Values estimated by a neural network for known or invented materials (not simulated directly):

NaAlSiS4 [I-4] / ML-r²SCAN+rVV10 / vibrational Helmholtz free energy at 600 K: -102 meV per atom
Ir4GeSi3 [Pm] / ML-DFT-r2SCAN / longitudinal acoustic velocity: 5.1 km/s
Rh(001) on ThO2(111) (fluorite structure) / ML-r²SCAN+rVV10 (remark: this method failed a lab check) / wetting angle θ: 119 degrees
Fr3Pu2F8 [P-1] / ML-r²SCAN+U / volumetric mass density: 6.8 g cm⁻³